Machine-learning estimates for known or invented materials

With ML-DFT-r2SCAN, we obtain for the (011) surface of Ti5CTl4 in Immm a WF of 4.0 eV.

Calculations on a (201)-oriented surface of AcPd2Zn4 intermetallic in P42/mnm with ML-DFT-r2SCAN yield a WF of 3.6 eV.

With ML-DFT-r2SCAN, we obtain for a (10-11)-oriented surface of La2B15 (lanthanum boride) in R-3m a WF of 4.2 eV.

With ML-DFT-r2SCAN, we obtain for the (102) surface of MnGe in P4/nmm a WF of 4.4 eV.